Rough figures, taken from calculations and perturbed at random

{"compound": "baddeleyite-type HfO2", "system": "Ta–In defect pair (Ta_{Hf}–In_{Hf})", "method": "approximate HSE06", "E_bind (positive = bound) for In_{Hf}^- + Ta_{Hf}^- ⇌ (In_{Hf}-Ta_{Hf})^2- [eV]": -0.48}